amorphous HfO2/HfPd interface / ML-r²SCAN (remark: a learned potential made the glass) / rigid work of separation: 3.28 J/m²
Ni3TeO6 [R3] / ML-r2SCAN+U / predicted bandgap: 2.38 eV